Rough figures, taken from calculations and perturbed at random

Crystal & Space group & Case & Functional & Ε(+2/+1) − E_V [eV] \\
\hline
wurtzite GaN & P63mc & interstitial N beside Ge in place of one Ga atom & approximate HSE06 & 0.82 \\